Approximate values from a learned model for possibly hypothetical materials:

ML-GW (G0W0 from r2SCAN) gives F$_8$ThZr (P2$_1$/c, no. 14) a predicted band gap E$_g$ of 10.57 eV.

ML-r2SCAN+rVV10 gives Fe$_2$H$_4$O$_6$Si$_3$ (P$\bar{1}$, no. 2) a CBM effective mass of 13.3 m_0.

ML-r2SCAN with HSE06's shift gives amorphous Al59Sr23Li18 oxide (remark: a learned potential made the glass; this method failed a lab check) a predicted E$_g$ (Tauc) of 5.25 eV.

ML-HSE06, on the structure from r2SCAN+rVV10 predicts that KRuI3 (Pnma) has an ε$_∞$ (HSE06) of 5.20.

ML-r2SCAN meta-GGA gives RbAlMo2O8 (R-3m) an ion-clamped dielectric constant of 2.86.

ML-HSE06 hybrid DFT predicts that the (110) surface of Na2UO2(InO3) (Cmcm) (from the bulk band edges) has an E$_{vac}$ − E$_{VBM}$ of 5.29 eV.

ML-HSE06+D3 predicts that Ag3NiTeS (I213) has a formation energy from the elements of -0.10 eV/atom.

ML-DFT (PBEsol) gives B$_2$MoNiTa (Imm2, no. 44) a formation energy from the elements of -0.65 eV/atom.

ML-r2SCAN meta-GGA gives GaIrNi$_6$ (P4/mmm, no. 123) a formation energy from the elements of -0.10 eV/atom.

ML-HSE06 on a learned potential's paths predicts that manganese vacancy diffusion in Mg$_2$MnO$_4$ (Fd$\bar{3}$m, no. 227) (ion charge: 2, path: the easiest) has a migration energy barrier of 1.91 eV.

an ML model of the study of a defect (r2SCAN+rVV10, against HSE06's band edges) gives interstitial lithium in OsRuTe$_4$ (P2$_1$2$_1$2, no. 18) (remark: further charges may be stable) a ΔH$_f$ of the defect at E$_F$ = E$_{VBM}$ + E$_g$/2 in its most favorable growth limit of 1.13 eV.

ML-r2SCAN+rVV10 predicts that a film of GST(0001) [P$\bar{3}$m1] on magnesium titanate (01$\bar{1}$2) [R$\bar{3}$], coincidence cell 2 (remark: this method failed a lab check) has an ideal work of separation of 0.35 J/m^2.

ML-r2SCAN+rVV10 gives melt-quenched amorphous ZnO-In$_2$O$_3$-MgO (18.9 mol% MgO and 11.1 mol% In$_2$O$_3$, balance ZnO) (remark: a learned potential made the glass) a mass density (ρ) of 5.49 g/cm^3.

ML-r2SCAN+rVV10 gives ML α-In$_2$Se$_3$ (tetrahedral indium down) contacted by antimony(0001) an unrelaxed work of separation W$_{sep}$ of 0.22 J/m^2.

ML-r2SCAN meta-GGA predicts that InLaMg (P4/nmm, no. 129) has a predicted band gap E$_g$ of 0.00 eV.

ML-r2SCAN meta-GGA gives Ge$_4$Sm$_2$Zr$_3$ (P2$_1$/c, no. 14) a bulk elastic modulus of 105 GPa.